formula, symmetry, case, method, remark, result
Al2WO6, No. 136, "vacant O site (Vac_O), in the growth that favours it most", ML-r²SCAN with HSE06 band edges, further charges may be stable, formation energy with Fermi level in mid gap -0.22 eV
YIrZn2, Pnma, -, ML-r²SCAN, -, bulk modulus 111 GPa
amorphous Tm0.7Al0.3O0.91P0.39 on SiGe3, -, -, ML-r²SCAN with hybrid band edges, a learned potential made the glass; this method failed a lab check; 4f levels left out, electron barrier 1.86 eV
Pb16MnHf15O48, No. 146, (01-12) slab, ML-r²SCAN, -, surface energy 1.05 J/m²
CeSc2Al6, I41/amd, (001) surface, ML-RPBE, -, adsorption energy of H by RPBE -0.26 eV
AgCd2InS4, I-42m, (102) surface, ML-r²SCAN+rVV10, -, ionization potential 6.00 eV
Sn, I41/amd, dilute Mn solute, ML-r²SCAN, -, heat of solution from its element 0.54 eV
6H-SiC (0001)/YAu interface, -, -, ML-r²SCAN with HSE06 band edges, this method failed a lab check, electron barrier 1.15 eV